Surrogate-model predictions

Calculations on Na on Hf's site next to Ti on Hf's site in HfO2 (Pca21) with ML-predicted HSE06 (remark: shallow levels aren't counted) yield a 0/-1 level relative to the VBM of 0.94 eV.